Machine-learning estimates (not first-principles results)

[ML-r2SCAN+rVV10] I-42d CuBS2(101) on Fm-3m ZrN(100) (remark: this method failed a lab check): separation work = 1.6 J/m²
[ML-r2SCAN+rVV10] cubic In2O3(100) covered by tetragonal W5Si3(100) (remark: this method failed a lab check): separation work = 2.6 J/m²
[ML-r2SCAN+rVV10] cubic SrZrO3(110) covered by tetragonal VNi3(112) (remark: this method failed a lab check): separation work = 2.1 J/m²
[ML-r2SCAN+rVV10] P-3m1 La2O2Se(01-11) on Pmc21 InGaN2(110) [wurtzite (10-10)] (remark: this method failed a lab check): separation work = 1.2 J/m²
[ML-r2SCAN+rVV10] cubic BAs(111)A covered by monoclinic Lu2SiO5(10-1), fit 3 (remark: this method failed a lab check): separation work = 1.5 J/m²
[ML-r2SCAN+rVV10] hexagonal MoTe2(0001) covered by orthorhombic V2B3(010) (remark: this method failed a lab check): separation work = 1.6 J/m²
[ML-r2SCAN+rVV10] orthorhombic PtGeSe(010) covered by cubic Ca(100) (remark: this method failed a lab check): separation work = 2.3 J/m²
[ML-r2SCAN+rVV10] TiSi2(021) (Cmcm) covered by monoclinic CuNbO3(110) (remark: this method failed a lab check): separation work = 1.6 J/m²
[ML-r2SCAN+rVV10] thortveitite-type Lu2Si2O7(010) covered by bcc Mo(100) (remark: this method failed a lab check): separation work = 1.7 J/m²
[ML-r2SCAN+rVV10] R-3m RbNdS2(0001) on Fm-3m Cs2ZrCl6(111) (remark: this method failed a lab check): separation work = 0.2 J/m²
[ML-r2SCAN+rVV10] hexagonal MoTe2(0001) covered by monoclinic ZnV2O6(001) (remark: this method failed a lab check): separation work = 0.3 J/m²
[ML-r2SCAN+rVV10] Fd-3m Ge(100) on P6/mmm AlB2(10-11) (remark: this method failed a lab check): separation work = 1.7 J/m²
[ML-r2SCAN+rVV10] tetragonal ZrAl3(101) covered by hexagonal MoTe2(0001) (remark: this method failed a lab check): separation work = 0.8 J/m²
[ML-r2SCAN+rVV10] I41/amd Sn(110) on P6/mmm HfB2(0001) (remark: this method failed a lab check): separation work = 3.2 J/m²
[ML-r2SCAN+rVV10] cubic K2Pt(110) covered by α-Ge3N4(10-10) (remark: this method failed a lab check): separation work = 1.9 J/m²
[ML-r2SCAN+rVV10] Fm-3m SrF2(111) on Pnma BaCu2Se2(101) (remark: this method failed a lab check): separation work = 0.5 J/m²
[ML-r2SCAN+rVV10] P4/nmm WO3(001) on Pmc21 InGaN2(010) [wurtzite (10-10)] (remark: this method failed a lab check): separation work = 0.8 J/m²
[ML-r2SCAN+rVV10] P21/c Ba3As14(011) on R-3m PtTe(0001) (remark: this method failed a lab check): separation work = 0.3 J/m²
[ML-r2SCAN+rVV10] rhombohedral NaRhO2(0001) covered by cubic AuZn(110) (remark: this method failed a lab check): separation work = 0.9 J/m²
[ML-r2SCAN+rVV10] tetragonal Sr2TiO4(001) covered by orthorhombic Ag3Sn(001) (remark: this method failed a lab check): separation work = 0.8 J/m²
[ML-r2SCAN+rVV10] Pm-3m TbZn(110) on I4/mmm WSi2(101) (remark: this method failed a lab check): separation work = 3.1 J/m²
[ML-r2SCAN+rVV10] F-43m AgI(111)A on P63/m LaBr3(10-10), fit 2 (remark: this method failed a lab check): separation work = 0.2 J/m²
[ML-r2SCAN+rVV10] cubic PbS(110) covered by orthorhombic SrSn(010) (remark: this method failed a lab check): separation work = 0.9 J/m²
[ML-r2SCAN+rVV10] trigonal HfSe2(0001) covered by half-Heusler TmNiSb(110) (remark: this method failed a lab check): separation work = 0.8 J/m²